Surrogate-model predictions for real and hypothetical materials.

formula	symmetry	case	theory	migration energy ΔE$_m$ [eV]
TlCaSn$_2$(SO$_4$)$_6$	R3	migration of the Tl interstitial, ion charge: 2, path: the easiest	ML-r2SCAN on a learned potential's paths	0.7
AlIn$_2$ intermetallic	I4/mcm	Al vacancy (V$_{Al}$) diffusion, path: the easiest	ML-r2SCAN on a learned potential's paths	0.5
MgSb2F12	P-1	Mg migration by the interstitial mechanism, charge: 2, path: the easiest	ML-r2SCAN+rVV10 on a learned potential's paths	1.8
α-HoAlB$_4$	-	Al vacancy (V$_{Al}$) diffusion, path: the easiest	ML-r2SCAN on a learned potential's paths	1.7
Co2Te3	R-3c	Co migration by the vacancy mechanism, charge: 3, path: the easiest	ML-HSE06 on a learned potential's paths	1.9
ZnGeN$_2$	Pna2$_1$	migration of the Zn interstitial, ion charge: 2, path: the easiest	ML-HSE06 on a learned potential's paths	0.3
barium yttrium iridium germanide (Ba$_2$YIr$_4$Ge$_4$)	Cmcm	Ba vacancy (V$_{Ba}$) diffusion, path: the easiest	ML-r2SCAN on a learned potential's paths	0.9
Na$_2$SiAg$_2$S$_4$	Cc	migration of the Ag interstitial, ion charge: 1, path: the easiest	ML-r2SCAN on a learned potential's paths	0.1
P6PdPt2O18	P21/c	Pd migration by the vacancy mechanism, charge: 2, path: the easiest	ML-r2SCAN+rVV10 on a learned potential's paths	2.0
lanthanum tungsten oxide (La$_2$W$_3$O$_{12}$)	C2/c	La vacancy (V$_{La}$) diffusion, ion charge: 3, path: the easiest	ML-HSE06 on a learned potential's paths	1.8
potassium chromium hafnium sulfide (KCrHfS$_4$)	P2/m	migration of the S interstitial, path: the easiest	ML-r2SCAN+rVV10 on a learned potential's paths	0.7
hafnium niobium boride (Hf$_9$Nb$_2$B$_4$)	P-31m	migration of the Nb interstitial, path: the easiest	ML-r2SCAN on a learned potential's paths	0.6
In2S3	R-3c	S migration by the vacancy mechanism, charge: -2, path: the easiest	ML-HSE06 on a learned potential's paths	1.0
GeCuO$_3$	Pbcm	Ge vacancy (V$_{Ge}$) diffusion, ion charge: 3, path: the easiest	ML-r2SCAN on a learned potential's paths	1.6
MgB$_9$N	R-3m	Mg vacancy (V$_{Mg}$) diffusion, ion charge: 2, path: the easiest	ML-r2SCAN on a learned potential's paths	1.1
Sc$_4$MgCu intermetallic	P4/mmm	Cu vacancy (V$_{Cu}$) diffusion, path: the easiest	ML-r2SCAN on a learned potential's paths	1.1
ScAl$_3$ intermetallic	Pm-3m	Al vacancy (V$_{Al}$) diffusion, path: the easiest	ML-r2SCAN on a learned potential's paths	1.1
yttrium niobium oxide (YNbO$_4$)	P2/c	Y vacancy (V$_{Y}$) diffusion, ion charge: 3, path: the easiest	ML-r2SCAN on a learned potential's paths	2.6
vanadium zinc molybdenum oxide (V$_2$Zn$_2$Mo$_2$O$_{13}$)	Pnma	Zn vacancy (Vac$_{Zn}$) diffusion, ion charge: 2, path: the easiest	ML-HSE06 on a learned potential's paths	1.2
ZnGeO$_3$	P3$_1$12	Zn vacancy (V$_{Zn}$) diffusion, ion charge: 2, path: the easiest	ML-r2SCAN on a learned potential's paths	0.6
thallium indium tungsten oxide (TlInW$_2$O$_8$)	P-3m1	O vacancy (V$_{O}$) diffusion, ion charge: -2, path: the easiest	ML-r2SCAN on a learned potential's paths	0.7
strontium gallium selenide (SrGa$_2$Se$_4$)	Fd-3m	Sr vacancy (V$_{Sr}$) diffusion, ion charge: 2, path: the easiest	ML-r2SCAN on a learned potential's paths	0.6
palladium scandium selenide (Pd$_5$ScSe)	P4/mmm	migration of the Se interstitial, path: the easiest	ML-r2SCAN on a learned potential's paths	1.2
silver cadmium indium sulfide (AgCd$_2$InS$_4$)	I-42m	S vacancy (V$_{S}$) diffusion, ion charge: -2, path: the easiest	ML-r2SCAN+rVV10 on a learned potential's paths	0.9
Li8SbNb7O24	R3	Li migration by the vacancy mechanism, charge: 1, path: the easiest	ML-r2SCAN on a learned potential's paths	1.3
ordered W$_{0.5}$Mo$_{0.5}$Se$_2$	P-6m2	migration of the Se interstitial, path: the easiest	ML-HSE06 on a learned potential's paths	0.4
rock-salt NiO	-	O vacancy (V$_{O}$) diffusion, ion charge: -2, path: the easiest	ML-r2SCAN+U on a learned potential's paths	2.8
CoNi3	Pm-3m	Ni migration by the vacancy mechanism, path: the easiest	ML-r2SCAN on a learned potential's paths	1.2
Y2O3	Ia-3	O migration by the vacancy mechanism, charge: -2, path: the easiest	ML-HSE06 on a learned potential's paths	1.0
Cu$_3$(PO$_4$)$_2$	P-1	O vacancy (V$_{O}$) diffusion, ion charge: -2, path: the easiest	ML-HSE06 on a learned potential's paths	0.9
yttrium vanadium oxide (Y$_2$VO$_5$)	C2/c	Y vacancy (Vac$_{Y}$) diffusion, ion charge: 3, path: the easiest	ML-r2SCAN+U on a learned potential's paths	1.8
zinc titanium oxide (ZnTiO$_3$)	R-3	migration of the Zn interstitial, ion charge: 2, path: the easiest	ML-r2SCAN on a learned potential's paths	1.3